Estimates, from a fitted model

Bear in mind that Ba$_5$SiI$_6$O$_4$ has an ML-estimated volume per atom of 30 Å³ per atom.

Bear in mind that FeH$_6$SO$_7$ has an ML-estimated atomic volume Ω of 9.64 Å³/atom.

It is known that titanium strontium nickel oxide (TiSr$_2$NiO$_6$) has an ML-estimated atomic volume of 11.43 Å^3.